Machine-learning estimates, not calculations

LiGa(110)/V(110) junction / ML-estimated r²SCAN+rVV10 / W$_{sep}$: 3.39 J m-2
CuAlS$_2$(110)/ZrSe$_3$(001) junction / ML-estimated r²SCAN+rVV10 / W$_{sep}$: 0.4 J m-2